Estimated by a model fitted to DFT

* HfO2 [Pca21, #29], B–Mg defect pair (BHf–MgHf): ML-estimated HSE06 E_b for neutral defects (energy released on pairing) 1.63 eV
* corundum (Al2O3), Sn–Ni defect pair (Sn_Al–Ni_i): ML-estimated HSE06 E_b for Sn_Al[+] + Ni_i[2+] ⇌ (Sn_Al–Ni_i)[3+] (energy released on pairing) -0.98 eV
* baddeleyite (ZrO2), As–vacancy defect pair (AsO–VZr): ML-estimated HSE06 E_b for As_O[3+] + Vac_Zr[2-] ⇌ (As_O–Vac_Zr)[+] (energy released on pairing) 6.91 eV
* diamond-cubic Ge, B–C defect pair (B_Ge–C_i): ML-predicted HSE06 E_b for E_F at midgap (energy released on pairing) 1.1 eV
* diamond cubic Si [Fd-3m], Bi on Si's site next to interstitial Co: ML-predicted HSE06 E_b for Bi_Si[+] + Co_i[+] ⇌ (Bi_Si–Co_i)[2+] (energy released on pairing) -0.42 eV
* α-quartz SiO2, Y–O defect pair (Y_Si–O_i): ML-HSE06 E_b for Y_Si[+] + O_i[+] ⇌ (Y_Si–O_i)[2+] (energy released on pairing) 2 eV
* monoclinic Ga2O3, Br–O defect pair (Br_O–O_i): ML-estimated HSE06 E_b for Br_O[+] + O_i[2-] ⇌ (Br_O–O_i)[-] (energy released on pairing) 1.55 eV
* rutile GeO2 [P42/mnm], Mg on Ge's site next to Te on O's site: ML-estimated HSE06 E_b for Mg_Ge[0] + Te_O[4+] ⇌ (Mg_Ge–Te_O)[4+] (energy released on pairing) 4.63 eV